Approximate values from a learned model for materials that may not exist (not first-principles results):

[ML-r2SCAN+rVV10 with HSE06 band edges] AlAs (F-43m), Se on As's site (remark: further charges may be stable): ε(1+/0) − E_v = 2.02 eV
[ML-DD-RSH-CAM] GaAl2Te3 (C2/m), interstitial Al (remark: further charges may be stable): ε(1+/0) − E_v = 1.68 eV
[ML-HSE06] silicon(IV) sulfide (SiS₂) (I4̄2d), silicon-site tin (remark: further charges may be stable): ε(1+/0) − E_v = 0.30 eV
[ML-HSE06] tantalum ruthenium arsenide TaRuAs (F4̄3m), arsenic-site tellurium (remark: further charges may be stable): ε(1+/0) − E_v = 1.31 eV
[ML-r2SCAN with HSE06 band edges] francium magnesium gallium fluoride FrMgGaF₆ (Imma), gallium-site silicon (remark: further charges may be stable): ε(1+/0) − E_v = 6.75 eV
[ML-r2SCAN+rVV10 with HSE06 band edges] barium yttrium silver sulfide BaY₃AgS₆ (P4̄m2), yttrium-site manganese (remark: further charges may be stable): ε(1+/0) − E_v = 0.32 eV
[ML-r2SCAN with HSE06 band edges] aluminum orthoarsenate (AlAsO₄) (P1̄), arsenic monovacancy (remark: further charges may be stable): ε(1+/0) − E_v = 2.51 eV
[ML-r2SCAN+rVV10 with HSE06 band edges] La₃CuGeSe₇ (P6₃), copper-site magnesium (remark: further charges may be stable): ε(1+/0) − E_v = 2.10 eV
[ML-r2SCAN+rVV10 with HSE06 band edges] MoSeS (P63mc), interstitial H (remark: further charges may be stable): ε(1+/0) − E_v = 0.96 eV
[ML-r2SCAN with HSE06 band edges] calcium dihydrogen pyrophosphate (CaH₂P₂O₇) (C2/c), oxygen-site germanium (remark: further charges may be stable): ε(1+/0) − E_v = 3.31 eV
[ML-HSE06] BaPt2S3 (P41212), La on Ba's site (remark: further charges may be stable): ε(1+/0) − E_v = 2.06 eV
[ML-r2SCAN+rVV10 with HSE06 band edges] NbSI3 (Cmcm), I vacancy (remark: further charges may be stable): ε(1+/0) − E_v = 0.61 eV
[ML-r2SCAN with HSE06 band edges] walstromite (BaCa₂Si₃O₉), calcium-site zinc (remark: further charges may be stable): ε(1+/0) − E_v = 1.10 eV
[ML-HSE06] Ag₃PSe₄ (Pmn2₁), selenium-site fluorine (remark: further charges may be stable): ε(1+/0) − E_v = 1.11 eV
[ML-DD-RSH-CAM] orthorhombic potassium calcium trifluoride (Pnma), calcium-site titanium (remark: further charges may be stable): ε(1+/0) − E_v = 7.98 eV
[ML-HSE06] YBiSe3 (P21/m), V on Y's site (remark: further charges may be stable): ε(1+/0) − E_v = 0.07 eV
[ML-r2SCAN with HSE06 band edges] dimagnesium silicate (Mg₂SiO₄) (Imma), oxygen-site fluorine (remark: further charges may be stable): ε(1+/0) − E_v = 6.36 eV
[ML-HSE06] strontium arsenide Sr₃As₄ (Fdd2), arsenic-site carbon (remark: further charges may be stable): ε(1+/0) − E_v = 0.64 eV
[ML-DD-RSH-CAM] barium aluminum oxide Ba₂Al₂O₅ (C2/m), barium on the aluminum site (remark: further charges may be stable): ε(1+/0) − E_v = 1.78 eV
[ML-HSE06] Ca2SiO4 (P21/c), La on Ca's site (remark: further charges may be stable): ε(1+/0) − E_v = 6.04 eV
[ML-HSE06] Cu2Al2Te3S (C2), Si on Al's site (remark: further charges may be stable): ε(1+/0) − E_v = 1.40 eV
[ML-DD-RSH-CAM] Sr₃SbN (P6₃/mmc), antimony-site selenium (remark: further charges may be stable): ε(1+/0) − E_v = 1.51 eV
[ML-HSE06] InAl7As8 (P-1), interstitial Al (remark: further charges may be stable): ε(1+/0) − E_v = 2.05 eV
[ML-r2SCAN with HSE06 band edges] barium molybdate(VI) (BaMoO₄) (I4₁/a), barium-site promethium (remark: further charges may be stable; 4f levels left out): ε(1+/0) − E_v = 4.49 eV